| compound | method | ΔG_seg (bulk → GB) [eV] |
|---|---|---|
| Rh-doped Al at 850 K | ML-r2SCAN | -0.51 |
| Br-doped Al at 450 K | ML-r2SCAN | -1.65 |
| Cd-doped Cu at 450 K | ML-r2SCAN | -0.52 |
| As in Ni at 550 K | ML-r2SCAN | -0.64 |
| Fe-doped Ti at 500 K | ML-r2SCAN | -0.39 |
| O-doped Pd at 900 K | ML-r2SCAN | -0.49 |
| I-doped Pt at 800 K | ML-r2SCAN | -0.98 |
| V in Pt at 600 K | ML-r2SCAN | 0.00 |
| manganese in hexagonal close-packed cobalt at 500 K | ML-r2SCAN | -0.22 |
| Cr-doped Cu at 650 K | ML-r2SCAN | -0.30 |
| Sr-doped Rh at 550 K | ML-r2SCAN | -1.85 |
| S in Cu at 700 K | ML-r2SCAN | -0.96 |
| Tc in Ni at 550 K | ML-r2SCAN | -0.22 |
| Tc-doped Ru at 600 K | ML-r2SCAN | -0.09 |
| platinum in hexagonal close-packed cobalt at 750 K | ML-r2SCAN | -0.24 |
| Zn-doped Co at 400 K | ML-r2SCAN | -0.16 |
| Li in Al at 900 K | ML-r2SCAN | -0.20 |
| I in Cu at 750 K | ML-r2SCAN | -1.27 |
| Hg in Ir at 700 K | ML-r2SCAN | -0.97 |
| Zr-doped Ti at 850 K | ML-r2SCAN | -0.16 |
| S-doped Pt at 750 K | ML-r2SCAN | -1.17 |
| Bi in Ru at 900 K | ML-r2SCAN | -1.02 |
| Br in Ag at 600 K | ML-r2SCAN | -0.53 |